Q: What does ML-HSE06 give for the (001) surface of CrOH3 (space group P212121) (from the bulk band edges)?
A: The ionization energy is 5.5 eV.

Q: What does ML-r²SCAN give for the (111) face of LaSc₃O₆ (space group Ia3̄) (from the bulk band edges)?
A: The ionization energy is 5.8 eV.

Q: What does ML-HSE06 give for the (10-1) surface of CaGeO3 (space group C2/c) (from the bulk band edges)?
A: The ionization energy is 8.5 eV.

Task: estimate the ML-HSE06 result for the (112) face of BaPd₂O₃ (space group I4₁/amd) (from the bulk band edges).
Answer: ionization energy 5.6 eV

Task: estimate the ML-HSE06 result for the (0001) face of Sr₃(BO₃)Sb (space group P6₃/mmc) (from the bulk band edges).
Answer: ionization energy 5.9 eV

Q: What does ML-r²SCAN give for the (112̄) face of KLiBe₂F₆ (space group C2/c) (from the bulk band edges)?
A: The ionization energy is 9.5 eV.

Task: estimate the ML-r2SCAN+U result for the (110) surface of Ba3SrRu2O9 (space group P-42m) (from the bulk band edges).
Answer: ionization energy 3.7 eV

Q: What does ML-HSE06 give for the (101̄) face of Ca₂GeP₂ (space group P2₁/c) (from the bulk band edges)?
A: The ionization energy is 3.8 eV.

Task: estimate the ML-r²SCAN result for the (111) face of FeSb₃O₆ (space group Ia3̄) (from the bulk band edges).
Answer: ionization energy 5.6 eV

Task: estimate the ML-r2SCAN+rVV10 result for the (32̄1̄2) face of CoPuF₆ (space group R3̄) (from the bulk band edges).
Answer: ionization energy 7.5 eV

Q: What does ML-HSE06 give for the (101) face of SrTeSe₂ (space group P4̄2₁m) (from the bulk band edges)?
A: The ionization energy is 5.4 eV.

Q: What does ML-HSE06 give for the (011) face of Ca₃GaN₃ (space group Cmcm) (from the bulk band edges)?
A: The ionization energy is 3.0 eV.

Task: estimate the ML-r²SCAN result for the (010) face of BaNiO₂ (space group Cmcm) (from the bulk band edges).
Answer: ionization energy 2.1 eV

Q: What does ML-r²SCAN give for the (010) face of Na₂TiO₃ (space group Pca2₁) (from the bulk band edges)?
A: The ionization energy is 5.0 eV.

Task: estimate the ML-HSE06 result for the (111) face of double perovskite Sr₂CrTaO₆ (from the bulk band edges).
Answer: ionization energy 4.8 eV

Task: estimate the ML-HSE06 result for the (011̄5) face of HfS₃O₆ (space group R3̄) (from the bulk band edges).
Answer: ionization energy 7.2 eV

Task: estimate the ML-r²SCAN result for the (001) surface of Ca2GaSnN3 (space group P4/nmm) (from the bulk band edges).
Answer: ionization energy 3.8 eV

Task: estimate the ML-r²SCAN result for the (011) face of PbAmF₇ (space group P2₁) (from the bulk band edges).
Answer: ionization energy 8.0 eV

Task: estimate the ML-HSE06 result for the (100) face of FrNa₂SiF₇ (space group P4/mbm) (from the bulk band edges).
Answer: ionization energy 7.9 eV

Q: What does ML-HSE06 give for the (102) face of ZnGeAs₂ (space group I4̄2d) (from the bulk band edges)?
A: The ionization energy is 5.2 eV.

Q: What does ML-HSE06 give for the (001) surface of NbO(AsO4) (space group P4/nmm) (from the bulk band edges)?
A: The ionization energy is 10.3 eV.

Task: estimate the ML-HSE06 result for the (111) surface of NaMg(SO4)F (space group C2/c) (from the bulk band edges).
Answer: ionization energy 8.5 eV

Q: What does ML-r2SCAN+U give for the (112̄0) face of KAg₂FeV₂O₈ (space group P3̄) (from the bulk band edges)?
A: The ionization energy is 6.7 eV.

Q: What does ML-r2SCAN+rVV10 give for the (100) face of MgCd₂Te₂Se (space group Cmc2₁) (from the bulk band edges)?
A: The ionization energy is 5.9 eV.